Learned estimates of DFT results for possibly hypothetical materials:

Calculations on MoO3 (molybdenum trioxide) [P63/mcm] with ML-r²SCAN shifted to the HSE06 gap yield a refractive index at long wavelengths of 2.6. Calculations on Rb3BiF7 [Cm] with ML-r²SCAN shifted to the HSE06 gap yield a refractive index at long wavelengths of 1.52. With ML-r²SCAN shifted to the HSE06 gap, we obtain for SnY2S4 [Pmmn] a refractive index at long wavelengths of 2.7. With ML-r²SCAN+U shifted to the HSE06 gap, we obtain for AlPaGe2O8 [I-4m2] a refractive index at long wavelengths of 1.9. With ML-r²SCAN+rVV10 shifted to the HSE06 gap, we obtain for Sr2SeBr2 [P-3m1] a refractive index at long wavelengths of 1.9. With ML-r²SCAN shifted to the HSE06 gap, we obtain for Gd2AgCuO2Se2 [P-4m2] a refractive index at long wavelengths of 2.6. With ML-r²SCAN+rVV10 shifted to the HSE06 gap, we obtain for CsO2ICl2 [P21/m] a refractive index at long wavelengths of 1.9. With ML-r²SCAN shifted to the HSE06 gap, we obtain for Ca2CdMo3O12 [C2/c] a refractive index at long wavelengths of 2.1. With ML-r²SCAN+rVV10 shifted to the HSE06 gap, we obtain for Sn15H13BrO3S [P21] a refractive index at long wavelengths of 2.7. With ML-r²SCAN shifted to the HSE06 gap, we obtain for TlCs2Be2F7 [P21/c] a refractive index at long wavelengths of 1.54. Calculations on Rb3AgMn2Cl8 [P-3m1] with ML-r²SCAN+U+rVV10 shifted to the HSE06 gap yield a refractive index at long wavelengths of 1.7. Calculations on ScIn3Ga3CoO8 [Pnma] with ML-r²SCAN shifted to the HSE06 gap yield a refractive index at long wavelengths of 2.5. With ML-r²SCAN+rVV10 shifted to the HSE06 gap, we obtain for ordered Rb0.75Cs0.25Br [I4/mmm] a refractive index at long wavelengths of 1.6. With ML-r²SCAN+rVV10 shifted to the HSE06 gap, we obtain for CsLaSnBr6 [P312] a refractive index at long wavelengths of 1.8. Calculations on Ba2Ca2Sb2O [P63/mmc] with ML-r²SCAN+rVV10 shifted to the HSE06 gap yield a refractive index at long wavelengths of 2.8. With ML-r²SCAN+U+rVV10 shifted to the HSE06 gap, we obtain for RbFeCl4 (rubidium tetrachloroferrate(III)) [P31c] a refractive index at long wavelengths of 1.7. Calculations on Ti2O3(SO4) [C2] with ML-r²SCAN shifted to the HSE06 gap yield a refractive index at long wavelengths of 2.0. Calculations on Rb3Mn2Br3Cl4 [Immm] with ML-r²SCAN+rVV10 shifted to the HSE06 gap yield a refractive index at long wavelengths of 1.7. With ML-r²SCAN+rVV10 shifted to the HSE06 gap, we obtain for C13H11N3As2 [P-1] a refractive index at long wavelengths of 1.9. Calculations on NaInFe2Cl8 [C2/m] with ML-r²SCAN+U+rVV10 shifted to the HSE06 gap yield a refractive index at long wavelengths of 1.8. With ML-r²SCAN+rVV10 shifted to the HSE06 gap, we obtain for CsBS2 [P21] a refractive index at long wavelengths of 1.9. Calculations on Na2FeP2O7 [P21] with ML-r²SCAN+U shifted to the HSE06 gap yield a refractive index at long wavelengths of 1.58. With ML-r²SCAN+rVV10 shifted to the HSE06 gap, we obtain for K2RbYCl6 [P21/c] a refractive index at long wavelengths of 1.59. With ML-r²SCAN shifted to the HSE06 gap, we obtain for Ba2LiZnO4 [P21] a refractive index at long wavelengths of 2.0.